Estimated by a model fitted to DFT

With ML-HSE06, we obtain for Fe incorporated on the Hf sublattice complexed with W incorporated on the Hf sublattice in monoclinic HfO2 (remark: shallow levels aren't counted) an E(+2/+1) - E_VBM of 0.68 eV. Calculations on Zn incorporated on the Ga sublattice complexed with Cl at an interstitial site in β-Ga2O3 with estimated HSE06 (remark: shallow levels aren't counted) yield an E(0/−1) - E_VBM of 3.28 eV. With ML-estimated HSE06, we obtain for an As-on-Al antisite defect complexed with Nb incorporated on the Al sublattice in AlAs (remark: shallow levels aren't counted) an E(+3/+2) - E_VBM of 0.14 eV. With ML-HSE06, we obtain for Zn incorporated on the Al sublattice complexed with interstitial O in sapphire (Al2O3) (remark: shallow levels aren't counted) an E(0/−1) - E_VBM of 1.93 eV. With estimated HSE06, we obtain for C incorporated on the B sublattice complexed with Cl incorporated on the N sublattice in cubic BN (remark: shallow levels aren't counted) an E(+1/0) - E_VBM of 5.31 eV. With ML-estimated HSE06, we obtain for C incorporated on the O sublattice complexed with S incorporated on the O sublattice in ZnO (remark: shallow levels aren't counted) an E(0/−1) - E_VBM of 2.23 eV. With ML-predicted HSE06, we obtain for Cd incorporated on the Ga sublattice complexed with Y incorporated on the Ga sublattice in GaN (remark: shallow levels aren't counted) an E(0/−1) - E_VBM of 0.5 eV. With ML-predicted HSE06, we obtain for a substitutional Pd atom complexed with vanadium at an interstitial site in Si (remark: shallow levels aren't counted) an E(+1/0) - E_VBM of 0.64 eV. With ML-estimated HSE06, we obtain for Lu incorporated on the Zr sublattice complexed with Mo incorporated on the Zr sublattice in baddeleyite (ZrO2) (remark: shallow levels aren't counted) an E(−1/−2) - E_VBM of 4.72 eV. With surrogate HSE06, we obtain for Sn on Y's site next to Ta on Y's site in cubic Y2O3 (Ia-3) (remark: shallow levels aren't counted) an E(−2/−3) - E_VBM of 5.5 eV. With ML-predicted HSE06, we obtain for N incorporated on the O sublattice complexed with Na incorporated on the Sr sublattice in tetragonal SrTiO3 (I4/mcm, tetragonal) (remark: shallow levels aren't counted) an E(+4/+3) - E_VBM of 1.14 eV. With ML-HSE06, we obtain for C on O's site next to La on In's site in bixbyite In2O3 (Ia-3) (remark: shallow levels aren't counted) an E(+6/+4) - E_VBM of 1.45 eV. With surrogate HSE06, we obtain for an O monovacancy complexed with H at an interstitial site in alpha-quartz SiO2 (P3221, trigonal) (remark: shallow levels aren't counted) an E(+3/+1) - E_VBM of 1.3 eV. With ML-predicted HSE06, we obtain for C incorporated on the Zr sublattice complexed with Si incorporated on the Hf sublattice in HfZrO4 (Pc, monoclinic) (an ordered alloy) (remark: shallow levels aren't counted) an E(−2/−4) - E_VBM of 4.94 eV. Calculations on Sc incorporated on the Mg sublattice complexed with Y incorporated on the Mg sublattice in MgO with surrogate HSE06 (remark: shallow levels aren't counted) yield an E(+1/0) - E_VBM of 6.02 eV. Calculations on P incorporated on the Si sublattice complexed with a C monovacancy in 4H-SiC with estimated HSE06 (remark: shallow levels aren't counted) yield an E(+2/+1) - E_VBM of 0.97 eV. Calculations on Ge incorporated on the Si sublattice complexed with Re incorporated on the Si sublattice in beta-Si3N4 (P63/m, hexagonal) with ML-HSE06 (remark: shallow levels aren't counted) yield an E(0/−1) - E_VBM of 4.12 eV. Calculations on Sc incorporated on the W sublattice complexed with Ti incorporated on the W sublattice in 2H-WSe2 with estimated HSE06 (remark: shallow levels aren't counted) yield an E(−2/−3) - E_VBM of 1.15 eV. With ML-predicted HSE06, we obtain for a substitutional Al atom complexed with a substitutional In atom in Ge (remark: shallow levels aren't counted) an E(−1/−2) - E_VBM of 0.37 eV. With estimated HSE06, we obtain for a vacancy of Ti next to interstitial vanadium (V, which isn't a vacancy) in anatase TiO2 (I41/amd) (remark: shallow levels aren't counted) an E(+2/+1) - E_VBM of 1.47 eV. With estimated HSE06, we obtain for Al incorporated on the Mo sublattice complexed with I incorporated on the S sublattice in 2H-MoS2 (P63/mmc, hexagonal) (remark: shallow levels aren't counted) an E(0/−1) - E_VBM of 0.11 eV. Calculations on N on O's site next to Zn on Si's site in HfSiO4 (I41/amd) with ML-estimated HSE06 (remark: shallow levels aren't counted) yield an E(+1/0) - E_VBM of 1.97 eV. With ML-HSE06, we obtain for Mg incorporated on the Ge sublattice complexed with Zr incorporated on the Ge sublattice in rutile GeO2 (remark: shallow levels aren't counted) an E(−1/−2) - E_VBM of 1.23 eV. Calculations on K incorporated on the Ga sublattice complexed with Y incorporated on the Ga sublattice in InGaZnO4 (P2/m, monoclinic) (an ordered alloy) with ML-estimated HSE06 (remark: shallow levels aren't counted) yield an E(−1/−2) - E_VBM of 1.31 eV.